Surrogate-model predictions

{"compound": "wurtzite GaN", "space_group": "P63mc", "system": "Re on Ga's site next to a vacancy of N", "method": "ML-estimated HSE06 hybrid DFT", "remark": "shallow levels aren't counted", "transition level above valence band (+4/+3) [eV]": 0.09}
{"compound": "θ-aluminum oxide", "space_group": "No. 12", "system": "germanium–vacancy defect pair (Ge_Al–V_O)", "method": "ML-predicted HSE06 hybrid DFT", "remark": "shallow levels aren't counted", "transition level above valence band (+1/0) [eV]": 5.25}
{"compound": "ferroelectric orthorhombic hafnia", "system": "magnesium–tin defect pair (Mg_Hf–Sn_Hf)", "method": "ML-HSE06 hybrid DFT", "remark": "shallow levels aren't counted", "transition level above valence band (+1/0) [eV]": 0.77}
{"compound": "wurtzite aluminum nitride", "system": "iron–iron defect pair (Fe_Al–Fe_Al)", "method": "surrogate HSE06 hybrid DFT", "remark": "shallow levels aren't counted", "transition level above valence band (+1/0) [eV]": 0.33}
{"compound": "4H-silicon carbide", "system": "chlorine–phosphorus defect pair (Cl_Si–P_C)", "method": "estimated HSE06 hybrid DFT", "remark": "shallow levels aren't counted", "transition level above valence band (0/-1) [eV]": 2.58}
{"compound": "cubic boron arsenide", "space_group": "No. 216", "system": "arsenic–gallium defect pair (As_B–Ga_B)", "method": "ML-HSE06 hybrid DFT", "remark": "shallow levels aren't counted", "transition level above valence band (+1/0) [eV]": 1.24}